Machine-learning estimates, not calculations

Q: What does ML-predicted HSE06 give for the nearest-neighbour configuration of a vacancy on the Zr sublattice and substitutional Te on the O site in HfZrO4 (space group Pc) (an ordered alloy)?
A: The complex binding energy with E_F at the host's own trapped hole's level is 5.79 eV.

Task: estimate the estimated r2SCAN result for interstitially diffusing Br in charge state +3 in In2O3 (bixbyite).
Answer: migration barrier 1.49 eV

Task: estimate the ML-HSE06 result for Mo on interstitial sites carrying total charge +2 in zinc-blende ZnTe.
Answer: hopping barrier for long-range diffusion 1.11 eV

Q: What does estimated HSE06 give for S on O's site next to interstitial Be in monoclinic HfO2 (remark: shallow levels aren't counted)?
A: The ε(+8/+6) − E_V is 0.66 eV.

Q: What does ML-estimated HSE06 give for a single Fe interstitial next to one Nb atom in place of a host In atom in zinc-blende InP (remark: shallow levels aren't counted)?
A: The transition level below conduction band (+3/+2) is 1.24 eV.

Task: estimate the estimated HSE06 result for a complex of a Be_La substitution and N on the O site in hexagonal La2O3.
Answer: binding energy for Be_La(-1) + N_O(-1) → Be_La–N_O(-2) 0.08 eV

Task: estimate the ML-estimated HSE06 result for a complex of substitutional aluminum on the gallium sublattice and an extra, interstitial nitrogen atom in InGaZnO4 (space group P2/m) (an ordered alloy) (remark: shallow levels aren't counted).
Answer: +1/0 level below the conduction band minimum 1.27 eV

Task: estimate the surrogate HSE06 result for a nearest-neighbor pair of Nb in place of one Si atom and Ge on the Si site in alpha-quartz SiO2 (space group P3221) (remark: shallow levels aren't counted).
Answer: thermodynamic +1/0 level above the valence band 4.47 eV

Task: estimate the ML-estimated HSE06 result for the Cl_N-Se_N pair in orthorhombic Si2N2O.
Answer: energy lowering upon pairing, Cl_N(0) + Se_N(+1) → Cl_N–Se_N(+1) 0.37 eV

Q: What does estimated HSE06 give for an O interstitial beside Fe replacing an Al atom in 2H-AlN?
A: The charge-neutral pair binding energy is 0.3 eV.

Q: What does ML-predicted HSE06 give for the Cd-on-Si substitution immediately neighbouring the Sn-on-Ge substitution in zinc-blende SiGe (space group F-43m) (an ordered alloy)?
A: The pair binding energy at total charge -2 is -0.06 eV.

Task: estimate the surrogate HSE06 result for a Li atom occupying a Ge site paired with P in place of one Ge atom in rutile GeO2.
Answer: binding energy evaluated at the conduction band's bottom 1.57 eV

Task: estimate the ML-predicted HSE06 result for mobile interstitial Mo with charge +2 in Y3Al5O12 (garnet).
Answer: migration barrier 1.19 eV

Task: estimate the estimated HSE06 result for Ti on Mo's site next to Y on Mo's site in 2H-MoS2 (space group P63/mmc) (remark: shallow levels aren't counted).
Answer: E(-2/-3) − E_VBM 1.25 eV

Task: estimate the ML-HSE06 result for Cu substituting for Al paired with a Cu interstitial in rhombohedral perovskite LaAlO3.
Answer: binding energy at E_F = the conduction band's bottom 0.34 eV

Task: estimate the surrogate HSE06 result for the first-neighbour pair formed by Li on the Al sublattice and Zr occupying one Al site in α-Al2O3 (remark: shallow levels aren't counted).
Answer: CBM-referenced depth of ε(+1/0) 7.26 eV

Q: What does estimated HSE06 give for the 1NN complex of Cu at an interstitial site with the Mn-on-Zr substitution in monoclinic ZrO2 (space group P21/c) (remark: shallow levels aren't counted)?
A: The (+4/+3) level measured from the valence band maximum is 0.22 eV.

Q: What does ML-estimated HSE06 give for the nearest-neighbour pair of interstitial H and an interstitial Cr atom in diamond cubic Si?
A: The binding energy (positive if they attract) (between neutral defects) is 2.1 eV.

Task: estimate the ML-r2SCAN result for interstitial Sn carrying total charge 0 in CdTe (space group F-43m) (zinc-blende).
Answer: migration barrier 0.66 eV

Task: estimate the ML-HSE06 result for a complex of a single P atom replacing Si and the Mn_Si substitutional defect at nearest-neighbour separation in β-Si3N4 (remark: shallow levels aren't counted).
Answer: transition level above valence band (+1/0) 1.4 eV

Task: estimate the surrogate HSE06 result for a single Cl atom replacing O immediately neighbouring As occupying one O site in rock-salt MgO (remark: shallow levels aren't counted).
Answer: +6/+4 level, VBM-referenced 0.04 eV

Q: What does ML-r2SCAN give for P on interstitial sites with charge -1 in Y2O3 (bixbyite)?
A: The activation energy for migration is 1.34 eV.

Q: What does ML-predicted r2SCAN give for the +3 state of Br_As + V_As complex in GaAs (zinc-blende)?
A: The migration barrier is 2.38 eV.

Task: estimate the ML-estimated HSE06 result for Ge in place of one Be atom beside a Ba atom occupying a Be site in wurtzite BeO.
Answer: binding energy of the 0 complex 0.36 eV

Q: What does ML-predicted HSE06 give for K at an interstitial site and Ga occupying one Zn site side by side in B4 ZnO?
A: The binding energy evaluated at mid-gap is -0.5 eV.

Q: What does ML-HSE06 give for Li on C's site next to P on C's site in C (space group Fd-3m) (remark: shallow levels aren't counted)?
A: The energy of the -1/-2 transition above the valence band top is 3.42 eV.

Task: estimate the ML-r2SCAN result for substitutional Hf on the Ni sublattice diffusing with a Ni vacancy in fluorite-type NiSi2.
Answer: migration enthalpy 3.11 eV

Task: estimate the ML-HSE06 result for a complex of a vacant Ga site and a Cu atom at an interstitial site in wurtzite GaN.
Answer: binding energy (positive if they attract) (v_Ga(0) + Cu_i(+1) → v_Ga–Cu_i(+1)) 2.72 eV

Q: What does estimated HSE06 give for a complex of a single Cd atom replacing Sn and W on the Sn sublattice at nearest-neighbour separation in litharge-type SnO?
A: The binding energy with pair and constituents neutral is 1.35 eV.

Task: estimate the ML-estimated HSE06 result for the Ti_Si substitutional defect immediately neighbouring an extra Fe atom between lattice sites in 4H-SiC (space group P63mc).
Answer: binding energy of the 0 complex 0.69 eV

Task: estimate the estimated HSE06 result for substitutional Na on the Sn sublattice beside a Hf_Sn substitution in rutile SnO2 (space group P42/mnm).
Answer: binding energy (attraction positive) for Hf_Sn(0) + Na_Sn(-2) → Hf_Sn–Na_Sn(-2) 0.59 eV

Task: estimate the ML-predicted HSE06 result for O on F's site next to interstitial Cl in α-CaF2 (remark: shallow levels aren't counted).
Answer: ε(-1/-2) − E_V 5.22 eV